Machine-learning estimates, not calculations

Within ML-predicted HSE06, a complex of an Y-for-Zr substitution and a Cl interstitial in zircon-type ZrSiO4 is found to have an E_bind (positive = bound) for Y_Zr (q = -1) + Cl_i (q = -1) -> (Y_Zr–Cl_i) (q = -2) of 0.08 eV.
Within ML-HSE06, F on O's site next to Sn on Y's site in cubic Y2O3 [Ia-3] is found to have an E_bind (positive = bound) for neutral defects of 2.37 eV.
Within ML-predicted HSE06, a complex of a S-for-C substitution and a S-for-C substitution in 3C-SiC [F-43m] is found to have an E_bind (positive = bound) for S_C (q = +2) + S_C (q = +2) -> (S_C–S_C) (q = +4) of -1.85 eV.
A complex of a Ca-for-Hf substitution and a Te-for-O substitution in m-HfO2 was studied in estimated HSE06, where its E_bind (positive = bound) for Ca_Hf (q = -2) + Te_O (q = +4) -> (Ca_Hf–Te_O) (q = +2) equals 2.99 eV.
Within surrogate HSE06, interstitial C next to interstitial Cu in diamond cubic Si [Fd-3m] is found to have an E_bind (positive = bound) for C_i (q = -1) + Cu_i (q = +1) -> (C_i–Cu_i) (q = 0) of 1.38 eV.
A complex of a Br-for-As substitution and a Sb-for-Ga substitution in CuAu-I ordered InGaAs2 [P-4m2] (an ordered alloy) was studied in ML-HSE06, where its E_bind (positive = bound) for Br_As (q = +2) + Sb_Ga (q = +2) + 2 e⁻ -> (Br_As–Sb_Ga) (q = +2) equals -0.43 eV.
Within ML-estimated HSE06, a complex of a Li-for-Mo substitution and a Fe interstitial in molybdenite (MoS2) [P6_3/mmc] is found to have an E_bind (positive = bound) for neutral defects of 3.33 eV.
A complex of a C-for-O substitution and a Na-for-Zn substitution in ZnO was studied in ML-predicted HSE06, where its E_bind (positive = bound) for E_F at the VBM equals 4 eV.